Compound & Method & Remark & Effective gate work function φ_m,eff [eV] \\
\hline
V3Co deposited on amorphous SiO2 & ML-r2SCAN meta-GGA & a learned potential made the glass; this method failed a lab check & 3.99 \\
BeMn deposited on amorphous HfO2 & ML-r2SCAN meta-GGA & a learned potential made the glass; this method failed a lab check & 3.69 \\
Ba3Lu deposited on amorphous Al2O3, with 4.5 interfacial O atoms per nm² & ML-r2SCAN meta-GGA & a learned potential made the glass; this method failed a lab check & 3.07 \\
crystalline Nb3La deposited on amorphous ZrO2 & ML-r2SCAN meta-GGA & a learned potential made the glass; this method failed a lab check & 3.53 \\
crystalline NbNi on amorphous ZrO2 with 2 O/nm² between them & ML-r2SCAN meta-GGA & a learned potential made the glass; this method failed a lab check & 3.90 \\
AuMg deposited on amorphous Al2O3 & ML-r2SCAN meta-GGA & a learned potential made the glass; this method failed a lab check & 3.60 \\
crystalline VWN2 deposited on amorphous ZrO2, with 4.5 interfacial O atoms per nm² & ML-r2SCAN meta-GGA & a learned potential made the glass; this method failed a lab check & 4.79 \\
Hf3Al deposited on amorphous Al2O3, with 4.5 interfacial O atoms per nm² & ML-r2SCAN meta-GGA & a learned potential made the glass; this method failed a lab check & 3.65 \\
crystalline Rh3La deposited on amorphous ZrO2, with 4.5 interfacial O atoms per nm² & ML-r2SCAN meta-GGA & a learned potential made the glass; this method failed a lab check & 4.36 \\
CoPb deposited on amorphous Al2O3, with 7 interfacial O atoms per nm² & ML-r2SCAN meta-GGA & a learned potential made the glass; this method failed a lab check & 4.95 \\
MoW deposited on amorphous ZrO2 & ML-r2SCAN meta-GGA & a learned potential made the glass; this method failed a lab check & 4.02 \\
Pb3Pd deposited on amorphous Al2O3 & ML-r2SCAN meta-GGA & a learned potential made the glass; this method failed a lab check & 4.09 \\
Ca3Cr deposited on amorphous SiO2 & ML-r2SCAN meta-GGA & a learned potential made the glass; this method failed a lab check & 3.04 \\
FePd deposited on amorphous HfSiO4 & ML-r2SCAN meta-GGA & a learned potential made the glass; this method failed a lab check & 4.78 \\
crystalline V3Ru on amorphous HfO2 with 4.5 O/nm² between them & ML-r2SCAN meta-GGA & a learned potential made the glass; this method failed a lab check & 4.07 \\
largely disordered NiTa deposited on amorphous Al2O3, with 4.5 interfacial O atoms per nm² & ML-r2SCAN meta-GGA & a learned potential made the glass; this method failed a lab check & 4.27 \\